About these data: all values are estimated by a machine-learned model of the named method and are neither calculated nor measured. Some random noise has been added.

Based on ML-HSE06, the pairwise binding energy for an extra S atom on the monolayer and one Na atom in place of a host Te atom in adjacent positions in the monolayer MoTe2 lattice (remark: all defects neutral) is estimated at about 3.8 eV.
The association energy (energy released on pairing, with all species neutral) obtained with ML-HSE06 for Li at an interstitial site and the Ni_i defect on neighbouring sites in SnO2 is 0.5 eV.
With the ML-HSE06 functional, the neutral-state binding energy for Co substituting for Ga next to the Pt_i defect in Ga2O3 works out to 1.0 eV.
The entry for GeO2 (P42/mnm) containing Cr at an interstitial site and C substituting for O as nearest neighbours records the ML-HSE06 neutral-pair binding energy as 4.8 eV.
The ML-HSE06 prediction for the pair binding energy (neutral charge states, negative if unbound) of wurtzite GaN with In occupying one Ga site sitting right next to Se substituting for N is about 0.90 eV.
The entry for S substituting for As and an extra Ta atom between lattice sites on neighbouring sites in In0.5Ga0.5As, with In and Ga in alternate (001) planes (the real alloy is mostly random) (remark: all defects neutral) records the ML-HSE06 defect-pair binding energy as about 0.37 eV.
The table lists the ML-HSE06 binding energy for a complex of Au substituting for Te and the Ge-on-Te substitution at nearest-neighbour separation in monolayer MoTe2 (remark: all defects neutral) as 0.7 eV.
Note on N occupying one O site and the B_i defect on neighbouring sites in tetragonal SrTiO3: pair binding energy (neutral charge states, negative if unbound) with ML-HSE06 is about 3.29 eV.
Entry for the vanadium interstitial directly beside Co at an interstitial site in CeO2 (Fm-3m) (remark: all defects neutral): ML-HSE06 defect-pair binding energy = about 1.1 eV.
Note on the V_La defect paired with Mn at a site normally held by Al at nearest-neighbour distance in LaAlO3 (R-3c): neutral complex binding energy with ML-HSE06 is about 0.5 eV.
Density functional theory with ML-HSE06 puts the binding energy for Y at a site normally held by Ga as a nearest neighbour of the H_i defect in zinc-blende GaP (remark: all defects neutral) at 1.0 eV.
If ML-HSE06 is used for one Zn atom in an interstitial position paired with an interstitial S atom at nearest-neighbour distance in MoS2 (P63/mmc), the resulting neutral binding energy (referenced to the two isolated neutral defects, positive if pairing is favoured) is about 1.30 eV.
ML-HSE06 | the 1NN complex of the Bi_Zr substitutional defect with the Hf_Zr substitutional defect in zircon, ZrSiO4 (remark: all defects neutral) | defect-pair binding energy | 0.9 eV
Estimated neutral-state binding energy for the nearest-neighbour configuration of one Na atom in place of a host Sn atom and one H atom in an interstitial position in SnO (P4/nmm) (ML-HSE06): 1.1 eV.
The ML-HSE06 data give the binding energy (energy released when two neutral defects form a neutral pair) for an extra Cr atom between lattice sites adjacent to the vanadium interstitial in fluorite CeO2 as 1.0 eV.
